Surrogate-model predictions

compound	method	remark	W_sep [J/m^2]
film of Pd (100) on ThTe (110)	ML-r2SCAN+rVV10	-	3.89
film of Pd3S (111) on RuAl (110)	ML-r2SCAN+rVV10	-	3.53
Fm-3m Ca(111) on P-6m2 WC(10-11)	ML-r2SCAN+rVV10	-	2.37
P42/mnm Ti2N(110) on P42/mnm RuO2(100)	ML-r2SCAN+rVV10	-	6.85
Fm-3m ThN(110) on I4/mcm Nb5Si3(101)	ML-r2SCAN+rVV10	-	3.16
film of NaMgF3 (101) on ZnGeN2 (010)	ML-r2SCAN+rVV10	-	1.42
film of tetragonal BaTiO3 (100) on Cu2HgGeS4 (001)	ML-r2SCAN+rVV10	-	0.87
P4/nmm SrHBr(001) on P21/c As2Se3(010)	ML-r2SCAN+rVV10	-	0.25
film of TiGa3 (112) on Ca (100)	ML-r2SCAN+rVV10	-	1.7
R-3m NaInSe2(01-12) on I4/mmm Pr2O2Te(101)	ML-r2SCAN+rVV10	-	0.45
film of Ta2Se (001) on V2AlC (0001)	ML-r2SCAN+rVV10	-	2.32
C2/m Pt3Si(10-1) on Fd-3m ZnAl2O4(110)	ML-r2SCAN+rVV10	this method failed a lab check: work of separation	1.51
film of Mo5Si3 (110) on OsSi (110)	ML-r2SCAN+rVV10	this method failed a lab check: work of separation	5.05
film of trigonal SiO2 (01-11) on Nd2O3 (01-11)	ML-r2SCAN+rVV10	-	2.18
film of ScPdSb (100) on cubic BN (111)A	ML-r2SCAN+rVV10	-	2.08
film of Na (100) on WC (11-20)	ML-r2SCAN+rVV10	-	1.48